Calculated results with some random noise added

C in Fd-3m, C interstitial
functional: approximate HSE06
transition level below conduction band (+1/0): 4.38 eV

rutile TiO2, nearest-neighbour pair of the H_i defect and a vacancy left by a missing O atom
functional: approximate HSE06
remark: sensitive to the host's soft mode; v_O–H_i(+3) may not be converged; the atom fills the vacancy
+3/+1 thermodynamic level below the CBM: 0.96 eV

ZnTe in F-43m, complex of N substituting for Te and a vacancy on the Zn site
functional: approximate HSE06
remark: N_Te–v_Zn(+2) can rearrange into a lower defect; the host may rearrange around N_Te–v_Zn(+2); N_Te–v_Zn(+1) can rearrange into a lower defect; the host may rearrange around N_Te–v_Zn(+1); N_Te–v_Zn can rearrange into a lower defect
charge transition level (+2/+1) below the conduction band minimum: 2.55 eV

wurtzite AlN, first-neighbour pair formed by substitutional Zr on the Al site and the N interstitial
functional: approximate HSE06
0/-2 level below the conduction band minimum: 1.29 eV